# Output of a DFT surrogate for known or invented materials (not simulated directly)

With ML-r2SCAN+rVV10, we obtain for tetragonal TlBaGeTe$_{5}$ (space group I4/mcm) an estimated band gap of 0.00 eV. Calculations on orthorhombic Ag$_{4}$FrCl$_{7}$ (space group Immm) with ML-r2SCAN+rVV10 yield an elastic shear modulus of 10.8 GPa. With ML-r2SCAN+rVV10, we obtain for R$\bar{3}$m SrCN$_{2}$(11$\bar{2}$0) covered by Pnma GeS(001), fit 3 (remark: this method failed a lab check) a separation work of 0.53 J m-2. Calculations on tetragonal Ga$_{8}$CrLu$_{2}$ (space group P4/mmm) with ML-r²SCAN yield an elastic shear modulus of 47.5 GPa. With ML-r2SCAN+rVV10, we obtain for the FeO(OH) bilayer (remark: this method failed a lab check) an interfacial work of separation of 0.912 J m-2. With ML-r²SCAN, we obtain for La3Zr on amorphous Al2O3 with 4.5 O/nm² between them (remark: a learned potential made the glass) an unrelaxed work of separation of 3.08 J m-2. Calculations on Pnnm PtGe$_{2}$(101) covered by P6$_{3}$/mmc V$_{2}$GaC(0001) with ML-r2SCAN+rVV10 (remark: this method failed a lab check) yield a separation work of 4.11 J m-2. With ML-r²SCAN, we obtain for hexagonal Sn$_{3}$Au$_{6}$Ca$_{2}$ (space group P$\bar{6}$2m) a plasma frequency of 3.94 eV. With ML-r2SCAN+rVV10, we obtain for orthorhombic Be$_{3}$MgTe$_{4}$ (space group Pmc2$_{1}$) an effective mass of holes of 0.58 mₑ. Calculations on interstitial C in Cu2CdGeTe3Se (space group Cm) with an ML model of the study of a defect (r2SCAN+rVV10, against HSE06's band edges) (remark: further charges may be stable) yield a mid-gap defect formation energy in the most favourable chemical-potential limit of 4.02 eV. With ML-r²SCAN, we obtain for the (100) surface of MgRuB2 (space group Pnma) a workfunction of 3.44 eV. With ML-r2SCAN with hybrid band edges, we obtain for the a-Ho$_{0.6}$Zr$_{0.4}$O$_{1.7}$/4H-SiC insulator-semiconductor interface (remark: a learned potential made the glass; this method failed a lab check; 4f levels left out) a conduction band offset (Ho$_{0.6}$Zr$_{0.4}$O$_{1.7}$ minus 4H-SiC) of 0.23 eV. With ML-r²SCAN, we obtain for orthorhombic GaCrB (space group Cmcm) a ΔH$_{f}$ of -0.17 eV per atom. With ML-r²SCAN, we obtain for monoclinic Ca$_{2}$TlP$_{5}$O$_{15}$ (space group Pc) a m$_{e}$* of 1.60 mₑ. Calculations on trigonal Na$_{5}$F$_{6}$Mg$_{7}$ (space group P$\bar{3}$m1) with ML-r2SCAN, quasi-harmonic to first order yield an α$_{V}$/3 at room temperature (r2SCAN) of 27.9 ppm/K. Calculations on C incorporated on the N sublattice in tetragonal aluminium nitride (AlN) (space group P4$_{2}$/mnm) with ML-r2SCAN with HSE06 band edges (remark: further charges may be stable) yield an acceptor ionization energy (0/−1) of 1.98 eV.